A fitted model's guesses (not calculations)

When a vanadium antisite on the Mg site in Mg2 O7 V2 (P1̄) is calculated with ML-DD-RSH-CAM (remark: further charges may be stable), the transition level above valence band (+1/0) is 3.54 eV.
We ran ML-r2SCAN+rVV10 with HSE06 band edges on S on Mo's site in Cr2MoS6 (P-6m2) (remark: further charges may be stable) and found that its transition level above valence band (+1/0) is 0.26 eV.
When Pt at an interstitial site (Ptᵢ) in B2 S4 Sr1 (P4/nbm) is calculated with ML-hybrid DFT (HSE06) (remark: further charges may be stable), the transition level above valence band (+1/0) is 1.42 eV.
When a substitutional Sn impurity at the In site (SnIn) in In2 Mo1 O10 Te2 (P2₁/c) is calculated with ML-hybrid DFT (HSE06) (remark: further charges may be stable), the transition level above valence band (+1/0) is 3.05 eV.
When a Hg antisite on the Cu site (HgCu) in Al1 Cu1 Hg2 Se4 (I4̄) is calculated with ML-hybrid DFT (HSE06) (remark: further charges may be stable), the transition level above valence band (+1/0) is 0.85 eV.
When H at an interstitial site (Hᵢ) in CNAS (Ca₃Al₃NbSi₂O₁₄) is calculated with ML-r2SCAN with HSE06 band edges (remark: further charges may be stable), the transition level above valence band (+1/0) is 4.34 eV.
When a substitutional Eu impurity at the Sn site (EuSn) in Cd1 Cu2 Se3 Sn1 Te1 (Cm) is calculated with ML-hybrid DFT (HSE06) (remark: further charges may be stable), the transition level above valence band (+1/0) is 0.13 eV.
We ran ML-r2SCAN with HSE06 band edges on interstitial H in GaPO4 (Cmmm) (remark: further charges may be stable) and found that its transition level above valence band (+1/0) is 4.17 eV.
We ran ML-r2SCAN+rVV10 with HSE06 band edges on interstitial Te (Teᵢ) in Sr1 Te1 (Fm3̄m) (remark: further charges may be stable) and found that its transition level above valence band (+1/0) is 0.28 eV.
We ran ML-r2SCAN with HSE06 band edges on interstitial Ba (Baᵢ) in Ba1 N2 Si1 (R3̄m) (remark: further charges may be stable) and found that its transition level above valence band (+1/0) is 2.42 eV.
When a substitutional La impurity at the Ba site (LaBa) in Ag1 As1 Ba1 O4 (Cmcm) is calculated with ML-hybrid DFT (HSE06) (remark: further charges may be stable), the transition level above valence band (+1/0) is 3.24 eV.
When Sc on Mg's site in Cu2MgSiSe2S2 (Fmm2) is calculated with ML-r2SCAN with HSE06 band edges (remark: further charges may be stable), the transition level above valence band (+1/0) is 1.75 eV.
When a substitutional Cl impurity at the S site (ClS) in Nb1 S3 (P1̄) is calculated with ML-hybrid DFT (HSE06) (remark: further charges may be stable), the transition level above valence band (+1/0) is 0.33 eV.
We ran ML-hybrid DFT (HSE06) on interstitial Y in AcYTe3 (Cmcm) (remark: further charges may be stable) and found that its transition level above valence band (+1/0) is 0.69 eV.
We ran ML-r2SCAN+rVV10 with HSE06 band edges on a substitutional F impurity at the S site (FS) in ordered BaSe₀.₈S₀.₂ (Immm) (remark: further charges may be stable) and found that its transition level above valence band (+1/0) is 2.83 eV.
We ran ML-DD-RSH-CAM on a substitutional Co impurity at the Zn site (CoZn) in H4 Rb2 Zn1 (Pnma) (remark: further charges may be stable) and found that its transition level above valence band (+1/0) is 2.72 eV.